Surrogate-model predictions

## tetragonal Pt2Si(112) on cubic BeS(110)
ML-r²SCAN+rVV10 results
remark: this method failed a lab check: work of separation
work of separation: 0.85 J m⁻²

## tetragonal FePt(001) on monoclinic Hf2Te(001)
ML-r²SCAN+rVV10 results
work of separation: 2.26 J m⁻²

## D88 Ti5Si3(0001) on orthorhombic Cu2GeTe3(101)
ML-r²SCAN+rVV10 results
work of separation: 3.16 J m⁻²

## P-4m2 HgCdTe2(001) [zincblende (100)] on R-3m Ba2PCl(10-14)
ML-r²SCAN+rVV10 results
work of separation: 0.68 J m⁻²

## orthorhombic Bi2GeO5(110) on TiO2(112) [I41/amd]
ML-r²SCAN+rVV10 results
work of separation: 0.36 J m⁻²

## cubic Fe(111) on rhombohedral KHoS2(0001)
ML-r²SCAN+rVV10 results
remark: this method failed a lab check: work of separation
work of separation: 0.47 J m⁻²

## B2 TmTl(111) on monoclinic TaAs2(10-1)
ML-r²SCAN+rVV10 results
work of separation: 2.24 J m⁻²

## Pm-3m HoRh(110) on I-42d AgAlTe2(101)
ML-r²SCAN+rVV10 results
remark: this method failed a lab check: work of separation
work of separation: 1.64 J m⁻²

## tetragonal YB4(100) on hexagonal Zr5Al3C(0001)
ML-r²SCAN+rVV10 results
work of separation: 3.66 J m⁻²

## cubic InAs(110) on trigonal SiO2(10-11)
ML-r²SCAN+rVV10 results
work of separation: 1.12 J m⁻²

## zircon-type HfSiO4(100) on orthorhombic CaBr2(010)
ML-r²SCAN+rVV10 results
work of separation: 0.56 J m⁻²

## rhombohedral SrNiF6(11-20) on monoclinic Li3TaO4(001)
ML-r²SCAN+rVV10 results
work of separation: 0.86 J m⁻²

## cubic LaRh2(111) on trigonal BaMg2Sb2(0001)
ML-r²SCAN+rVV10 results
remark: this method failed a lab check: work of separation
work of separation: 1.98 J m⁻²

## hexagonal Be(0001) on NaCl-type ThP(100)
ML-r²SCAN+rVV10 results
work of separation: 1.72 J m⁻²

## monoclinic MgV2O6(001) on trigonal ZrS2(0001)
ML-r²SCAN+rVV10 results
work of separation: 0.27 J m⁻²

## ZnF2(110) covered by Ba(110)
ML-r²SCAN+rVV10 results
remark: this method failed a lab check: a work of adhesion's change between two substrates
work of separation: 2.3 J m⁻²